Q: What does ML-HSE06+SOC give for the junction between GaSb and InPSb (Sb content 12.5%), strained to GaSb (001) (remark: this method failed a lab check)?
A: The valence band step from InP0.875Sb0.125 to GaSb is 0.60 eV.

Task: estimate the ML-DFT-r2SCAN result for orthorhombic MgInAl4 [Pmma].
Answer: compression modulus 68 GPa

Task: estimate the ML-DFT-r2SCAN result for the (120) surface of YbNbGe2Mo7Os2 [Amm2].
Answer: workfunction 4.01 eV

Q: What does ML-DFT-HSE06 give for rhombohedral Ba7Gd6HfNiSnS15 [R-3]?
A: The predicted band gap is 0.17 eV.

Task: estimate the ML-DFT-r2SCAN result for tetragonal InAl2As3 [P-4m2].
Answer: static relative permittivity 11.3

Q: What does ML-DFT-r2SCAN give for the (100) surface of tetragonal ScAl [P4/mmm]?
A: The workfunction is 3.87 eV.

Task: estimate the ML-r2SCAN with hybrid band edges result for amorphous Al0.8Er0.2O1.5 on monolayer MoTe2 (remark: a learned potential made the glass; this method failed a lab check; 4f levels left out).
Answer: conduction band step from MoTe2 to Al0.8Er0.2O1.5 1.82 eV

Task: estimate the ML-DFT-r2SCAN result for a-Si–Y–Al–O–N (21.8 at.% Si, 9.5 at.% Y, 5.1 at.% Al, 59.8 at.% O and 3.8 at.% N) (remark: a learned potential made the glass).
Answer: ΔEf -3.04 eV/atom

Q: What does ML-DFT-r2SCAN give for an amorphous SiO2/HfO2 stack with an oxide layer whose cations are 75% titanium and 25% boron (remark: a learned potential made the glass; this method failed a lab check; the HfO2 is largely crystalline)?
A: The shift in threshold voltage is -0.097 V.

Q: What does ML-DFT-r2SCAN give for monoclinic Fe2Ag2Ga [C2/m]?
A: The compression modulus is 121 GPa.

Q: What does ML-r2SCAN+rVV10 give for a-Mg–Te–O (33.9 at.% Mg, 10.7 at.% Te and 55.4 at.% O) (remark: a learned potential made the glass)?
A: The elastic modulus is 96 GPa.

Task: estimate the ML-DFT-r2SCAN result for tetragonal ordered Mg0.6Zn0.4SnSb0.8As1.2 [I-42d].
Answer: isotopically pure average lattice thermal conductivity at room temperature (r2SCAN, BTE) 8.0 W/m·K

Q: What does ML-r2SCAN with hybrid band edges give for amorphous Ho2O3 on InGaP2 (remark: a learned potential made the glass; this method failed a lab check; 4f levels left out)?
A: The conduction band step from InGaP2 to Ho2O3 is 1.55 eV.

Task: estimate the ML-r2SCAN+rVV10 result for Ti2GaC(0001) (P63/mmc)/BeO(10-10) (P63mc) (remark: this method failed a lab check).
Answer: ideal work of separation (W_sep) 1.71 J/m2

Q: What does ML-DFT-PBEsol give for trigonal ordered Sr0.5Ca0.5Hf2 [P-3m1]?
A: The intrinsic resistivity at 300 K is 75 μΩ·cm.

Q: What does ML-DFT-r2SCAN give for the a-HfO2–Pd3Ni interface (remark: a learned potential made the glass)?
A: The unrelaxed work of separation is 1.49 J/m2.